Estimates, from a fitted model

Columns: ML-estimated tensile modulus [GPa]; ML-estimated temperature of fusion [K]; ML-estimated thermal conductivity [W/(m K)]
Er0.667Yb0.667Lu0.2668Tm0.4002Si2O7 [C2/m]: 190 2141 4.02
Pb0.53Eu0.47ZrO3: 185 2087 2.14
Ni4Sb10.9Sn1.1: 108 973 19.1
Ti0.82V0.18C0.98: 469 3001 30.9
Ba0.92Ni4Sb3.65Sn8.35: 104 1037 19.5
HfZrTaTiVC5 [Fm-3m]: 436 3014 14.1
CoB1.85C0.15: 339 1793 26.4
Ni0.04B0.96: 378 1914 58
Ti0.8W0.2C: 502 3234 28.9
MgZr0.8Sn0.2N2: 297 2173 5.2
GaPdY: 88 1503 14.5
Dy3Pt4Si6 [Pnma]: 184 1933 12.6
Lu0.9Tm0.1: 71 1764 11.8
Nb6.3Co6.7: 240 1693 13.6
Ce2CdSi2: 109 1637 1.96
RbAl0.99Ga0.01Ge: 46.1 1030 2.56